Predictions of a model fitted to DFT for materials that may not exist:

| compound | symmetry | system | method | remark | result |
|---|---|---|---|---|---|
| CaZrO3/SrHfO3 heterostructure, coherently strained to (001)-oriented SrTiO3 | - | - | an ML model of a dielectric-dependent hybrid + spin-orbit coupling | this method failed a lab check | ΔEc (second layer relative to the first layer) 0.10 eV |
| LaNi2Si2 (001) surface | P4122 | - | ML-RPBE | - | ΔE_C (RPBE) 2.39 eV |
| InSiCl5 | R3m | - | ML-r2SCAN | - | hole eff. mass 2.70 m_e |
| LaAl0.75Lu0.25O3/K0.5Ag0.5NbO3 on BaTiO3(001) | - | - | an ML model of a dielectric-dependent hybrid + spin-orbit coupling | this method failed a lab check | ΔEv (first layer relative to the second layer) -0.15 eV |
| TiTa6Ru2 | C2/m | - | ML-r2SCAN | - | ΔEf -0.29 eV per atom |
| Li12Zn2Ga2NiPd | R-3m | - | ML-r2SCAN | - | bulk elastic modulus 36.3 GPa |
| NaSiB3 (10-11) surface | R-3m | - | ML-r2SCAN | - | γ_surf 1.57 J m⁻² |
| V2O3(SeO4)2 | C2/c | Mn on V's site | ML-r2SCAN with HSE06 band edges | further charges may be stable | (0/-1) thermodynamic transition level above the valence band edge 2.84 eV |
| Nb2Hf2TiGe3 (011) surface | Cmcm | - | ML-PBEsol | - | γ_surf 2.16 J m⁻² |
| BaY2Ta4Ga2Sn | I4mm | - | ML-r2SCAN, quasi-harmonic to first order | - | r²SCAN orientation-averaged coefficient of linear thermal expansion at 300 K 9.8 ppm/K |
| CoFeHfN3 | Pmn21 | - | ML-r2SCAN | - | ΔEf -0.66 eV per atom |
| alpha-Bi2Mo3O12 | - | Mn substituting for Bi (Mn(Bi)) | an ML model of the study of a defect (r2SCAN, against HSE06's band edges) | further charges may be stable | defect formation enthalpy at mid-gap EF under the growth conditions most favourable to the defect 1.52 eV |
| YbSn2As2 | P63/mmc | Yb migration by the vacancy mechanism, path: the easiest | ML-r2SCAN+rVV10 on a learned potential's paths | - | diffusion energy barrier 1.99 eV |
| In0.8125Ga0.1875As/AlP on GaAs(001) | - | - | ML-HSE06 + spin-orbit coupling | this method failed a lab check | ΔEv (first layer relative to the second layer) 1.16 eV |
| LiSr2NTe | P4/mmm | - | ML-r2SCAN | - | estimated electronic band gap 0.68 eV |
| Ta3VN3 | Cmcm | - | ML-r2SCAN | - | electron-phonon resistivity at 300 K 40.5 uOhm cm |